{"compound": "Yb8CdHg3Pd8", "space_group": "Amm2", "method": "ML-DFT-r2SCAN", "bulk modulus [GPa]": 74}
{"compound": "orthorhombic Bi2TeO6 (111) contacted by rhombohedral Bi3Se4 (0001)", "method": "ML-r²SCAN+rVV10 with HSE06 band edges", "remark": "this method failed a lab check", "electron barrier [eV]": 0.56}
{"compound": "film of antifluorite Na2Te (111) on rhombohedral RbLuSe2 (10-14)", "method": "ML-r²SCAN+rVV10", "remark": "this method failed a lab check", "work of separation [J/m²]": 0.41}
{"compound": "S solute in Al at 800 K", "method": "ML-DFT-r2SCAN", "free energy of segregation to grain boundaries [eV]": -1.03}
{"compound": "a-Al0.8Ga0.08B0.07Si0.05O1.525", "method": "ML-r²SCAN+rVV10", "remark": "a learned potential made the glass", "density [g/cm³]": 3.25}
{"compound": "K2UNp2S6 (potassium uranium neptunium sulfide)", "space_group": "C2/m", "method": "ML-r²SCAN+rVV10", "mean electron effective mass [m_e]": 2.59}
{"compound": "a-La0.49Si0.31Ge0.2O1.755", "method": "ML-r²SCAN with HSE06's shift", "remark": "a learned potential made the glass; this method failed a lab check", "estimated Tauc gap [eV]": 5.81}
{"compound": "carborundum", "space_group": "F-43m", "system": "substitutional Al impurity at the Si site (Al_Si), in the growth environment that most promotes this defect", "method": "ML-r²SCAN with HSE06 band edges", "remark": "further charges may be stable", "formation energy with Fermi level in mid gap [eV]": 1.10}
{"compound": "antimony oxysulfide", "space_group": "P-1", "system": "substitutional Cl impurity at the O site (Cl_O)", "method": "ML-r²SCAN+rVV10 with HSE06 band edges", "remark": "further charges may be stable", "transition level above valence band (+1/0) [eV]": 1.93}
{"compound": "intermetallic Ti2In", "space_group": "P-62m", "method": "ML-DFT-r2SCAN", "formation energy [eV/atom]": -0.14}
{"compound": "In0.1875Ga0.8125As0.5625P0.4375–AlAs heterointerface on InP(001)", "method": "ML-HSE06 + SOC", "remark": "this method failed a lab check", "electron barrier from the first layer into the second [eV]": 0.29}
{"compound": "a-Ge0.9B0.1O0.78N0.78 deposited on 4H-SiC", "method": "ML-r²SCAN with hybrid band edges", "remark": "a learned potential made the glass; this method failed a lab check", "electron barrier [eV]": -0.07}
{"compound": "intermetallic Fe5Ir4Ni", "space_group": "Pmmm", "method": "ML-DFT-r2SCAN", "plasma frequency [eV]": 3.57}
{"compound": "K3Y2NpS6 (potassium yttrium neptunium sulfide)", "space_group": "C2/m", "method": "ML-r²SCAN+rVV10", "hole mass [m_e]": 9.2}
{"compound": "Nd15V8Ge9N5", "space_group": "P-6", "method": "ML-DFT-r2SCAN", "remark": "4f levels left out", "estimated band gap [eV]": 0.00}
{"compound": "Ti12MnGeC3(0001)", "space_group": "P-3m1", "method": "ML-RPBE", "adsorption energy of N by RPBE [eV]": -2.77}
{"compound": "amorphous Ge78Ta9Ti8Y5 oxynitride with 5% N", "method": "ML-DFT-r2SCAN", "remark": "a learned potential made the glass", "formation energy [eV/atom]": -2.24}
{"compound": "cuprite Cu2O (110)/cubic LiBr (100) junction", "method": "ML-r²SCAN+rVV10 with HSE06 band edges", "valence offset (film less substrate) [eV]": 2.21}
{"compound": "film of orthorhombic Mg2SiO4 (101) on orthorhombic CsS (101)", "method": "ML-r²SCAN+rVV10", "remark": "this method failed a lab check", "work of separation [J/m²]": 1.05}
{"compound": "KNa2BiO4 (potassium sodium bismuth oxide)", "space_group": "C2/m", "system": "(130) face", "method": "ML-r²SCAN+rVV10", "ionization energy [eV]": 4.66}
{"compound": "In0.3125Ga0.6875As0.375Sb0.625–In0.8125Al0.1875As0.875Sb0.125 heterointerface on GaSb(110)", "method": "ML-HSE06 + SOC", "remark": "this method failed a lab check", "electron barrier from the first layer into the second [eV]": -0.23}
{"compound": "SbCuSI2", "space_group": "P3m1", "method": "ML-r²SCAN+rVV10", "estimated band gap [eV]": 0.82}
{"compound": "VP/H-terminated diamond (110)", "method": "ML-r²SCAN with HSE06 band edges", "remark": "this method failed a lab check", "electron barrier [eV]": 4.91}
{"compound": "LiCuO2", "space_group": "Cmcm", "system": "(001) surface, from the bulk band edges", "method": "ML-DFT-HSE06", "ionization energy [eV]": 7.06}
{"compound": "ZnZr4Te8 (zinc zirconium telluride)", "space_group": "C2/m", "method": "ML-DFT-HSE06", "estimated band gap [eV]": 0.00}
{"compound": "Y3Lu2Au7O18", "space_group": "Ima2", "method": "ML-r²SCAN and HSE06", "static dielectric constant": 11.7}
{"compound": "Cd3BeS4 (cadmium beryllium sulfide)", "space_group": "R3m", "method": "ML-B3LYP", "remark": "without LO-TO splitting", "highest zone-center phonon frequency [cm-1]": 501}
{"compound": "KNaMoF8 (potassium sodium molybdenum fluoride)", "space_group": "P1", "method": "ML-DFT-r2SCAN", "hole mass [m_e]": 25.7}
{"compound": "BaHgTe2 (barium mercury telluride)", "space_group": "P21/c", "system": "Te vacancy (V_Te), in the growth environment that most promotes this defect", "method": "ML-r²SCAN with HSE06 band edges", "remark": "further charges may be stable", "formation energy with Fermi level in mid gap [eV]": 1.08}
{"compound": "Mg5Al18Cu15Au2", "space_group": "F-43m", "method": "ML-DFT-r2SCAN", "formation energy [eV/atom]": -0.26}
{"compound": "In6Si2SnS15", "space_group": "P21", "method": "ML-r²SCAN+rVV10", "shear modulus [GPa]": 16.6}
{"compound": "Cs4Bi2O5 (cesium bismuth oxide)", "space_group": "Cm", "method": "ML-r²SCAN+rVV10", "shear modulus [GPa]": 9.4}